Estimated by a model fitted to DFT

Task: estimate the ML-predicted r2SCAN+rVV10 result for tetragonal CuInSe₂(101) grown on tetragonal ThOS(001).
Answer: work of separation 0.32 J/m²

Task: estimate the ML-predicted r2SCAN+rVV10 result for hexagonal Ho(0001) grown on tetragonal Mo₅Si₃(101).
Answer: work of separation 3.61 J/m²

Task: estimate the ML-predicted r2SCAN+rVV10 result for CuAu-type NbIr(110) grown on trigonal MgAl₂C₂(101̄1) (remark: this method failed a lab check: work of separation).
Answer: work of separation 2.79 J/m²

Q: What does ML-predicted r2SCAN+rVV10 give for Im-3m W(110) on P21/c TlAsS2(001) (remark: this method failed a lab check: work of separation)?
A: The work of separation is 2.58 J/m².